Compound & Space group & Theory & E-modulus [GPa] \\
\hline
hexagonal terbium calcium antimonide TbCaSb & P6$_3$/mmc & ML-DFT (r2SCAN) & 79 \\